A fitted model's guesses for materials that may not exist (not first-principles results):

## Sr$_3$WO$_6$ [No. 148], point defect $\mathrm{H_{i}}$
ML-r²SCAN with HSE06 band edges results
remark: further charges may be stable
trap level E$_t$ − E$_v$ (+1/0): 3.66 eV

## CaZnPt$_2$O$_6$ [No. 65], point defect $\mathrm{H_{i}}$
ML-DD-RSH-CAM results
remark: further charges may be stable
trap level E$_t$ − E$_v$ (+1/0): 2.39 eV

## Na$_2$TeO$_3$ [No. 14], point defect $\mathrm{Na_{Te}}$
ML-r²SCAN with HSE06 band edges results
remark: further charges may be stable
trap level E$_t$ − E$_v$ (+1/0): 1.32 eV

## TiV$_2$O$_6$ [No. 11], point defect $\mathrm{Va_{O}}$
ML-DD-RSH-CAM results
remark: further charges may be stable
trap level E$_t$ − E$_v$ (+1/0): 2.60 eV

## KTbS2 [R-3m], F on S's site
ML-DFT-HSE06 results
remark: further charges may be stable; 4f levels left out
trap level E$_t$ − E$_v$ (+1/0): 3.18 eV

## hexagonal tungsten bronze-type AlF$_3$, point defect $\mathrm{Si_{Al}}$
ML-r²SCAN with HSE06 band edges results
remark: further charges may be stable
trap level E$_t$ − E$_v$ (+1/0): 7.92 eV

## Li$_2$CdSnS$_4$ [No. 121], point defect $\mathrm{In_{Cd}}$
ML-DD-RSH-CAM results
remark: further charges may be stable
trap level E$_t$ − E$_v$ (+1/0): 3.40 eV

## ZnLaGaO$_4$ [No. 63], point defect $\mathrm{Cu_{Ga}}$
ML-DFT-HSE06 results
remark: further charges may be stable
trap level E$_t$ − E$_v$ (+1/0): 0.13 eV

## GeC [No. 160], point defect $\mathrm{Va_{C}}$
ML-DFT-HSE06 results
remark: further charges may be stable
trap level E$_t$ − E$_v$ (+1/0): 1.33 eV

## YF$_3$ [No. 176], point defect $\mathrm{Li_{i}}$
ML-r²SCAN with HSE06 band edges results
remark: further charges may be stable
trap level E$_t$ − E$_v$ (+1/0): 8.62 eV

## Ba$_4$MgSi$_2$N$_6$ [No. 70], point defect $\mathrm{C_{N}}$
ML-r²SCAN with HSE06 band edges results
remark: further charges may be stable
trap level E$_t$ − E$_v$ (+1/0): 0.26 eV

## ZnO [No. 186], point defect $\mathrm{Ti_{Zn}}$
ML-DFT-HSE06 results
remark: further charges may be stable
trap level E$_t$ − E$_v$ (+1/0): 2.57 eV

## HfTi3O8 [P-1], C on O's site
ML-r²SCAN with HSE06 band edges results
remark: further charges may be stable
trap level E$_t$ − E$_v$ (+1/0): 2.92 eV

## TlBC4N4 [I41/a], Ta on Tl's site
ML-DFT-HSE06 results
remark: further charges may be stable
trap level E$_t$ − E$_v$ (+1/0): 3.78 eV

## CdInPS [No. 160], point defect $\mathrm{F_{S}}$
ML-DFT-HSE06 results
remark: further charges may be stable
trap level E$_t$ − E$_v$ (+1/0): 1.52 eV

## Ca$_3$AlAs$_3$ [No. 64], point defect $\mathrm{O_{As}}$
ML-DFT-HSE06 results
remark: further charges may be stable
trap level E$_t$ − E$_v$ (+1/0): 1.53 eV